Approximate values from a learned model (not calculations)

Formula & Space group & Theory & Onset of direct absorption at 1 per μm [eV] \\
\hline
Ra$_2$ScBiO$_6$ & Fm$\bar{3}$m & ML-r2SCAN shifted to the HSE06 gap & 3.38 \\